Machine-learning estimates, not calculations

| Formula | Symmetry | System | Functional | Remark | Result |
|---|---|---|---|---|---|
| tetragonal SrTiO3 | I4/mcm | Sb_Ti substitution beside Al on the Sr site | ML-HSE06 | shallow levels aren't counted | transition level above valence band (+2/0) 3.27 eV |
| zinc-blende AlAs | F-43m | Cu_Al-C_i complex | ML-HSE06 | shallow levels aren't counted | transition level above valence band (+1/0) 0.09 eV |
| Hf0.5Zr0.5O2 in hafnia's polar orthorhombic form, with Hf and Zr in alternate (001) planes | - | first-neighbour pair formed by the Mg_Hf substitutional defect and one Ca atom in place of a host Hf atom | estimated HSE06 | shallow levels aren't counted | (-2/-4) level measured from the valence band maximum 1.84 eV |
| monoclinic ZrO2 | - | Ge_Zr-W_Zr complex | ML-estimated HSE06 | shallow levels aren't counted | thermodynamic charge transition level (-2/-3) from the valence band 5.12 eV |
| beta-Si3N4 | P63/m | O on the N site next to Sc in place of one Si atom | estimated HSE06 | shallow levels aren't counted | transition level above valence band (-2/-4) 5.72 eV |
| diamond | - | Ga on C's site next to Si on C's site | ML-estimated HSE06 | shallow levels aren't counted | E(+1/0) − E_VBM 2.24 eV |
| hafnon, HfSiO4 | - | Al on Hf's site next to interstitial Hf | ML-HSE06 | shallow levels aren't counted | (0/-1) level measured from the valence band maximum 6.14 eV |
| CuAu-I ordered InGaAs2 | P-4m2 | La on Ga's site next to interstitial vanadium (V, which isn't a vacancy), an ordered alloy | ML-estimated DFT-HSE06 | shallow levels aren't counted | triple donor level (3+/2+) above E<sub>v</sub> 0.03 eV |